A fitted model's guesses for real and hypothetical materials.

| Compound | Method | Remark | Valence band step from β-Al0.75In0.5Ga0.75O3 to β-Al0.75Ga1.25O3 [eV] |
|---|---|---|---|
| β-(Al0.375Ga0.625)2O3/β-Al0.75In0.5Ga0.75O3 interface on a (001) β-In0.25Ga1.75O3 substrate | an ML model of a dielectric-dependent hybrid with spin–orbit coupling | this method failed a lab check | -0.07 |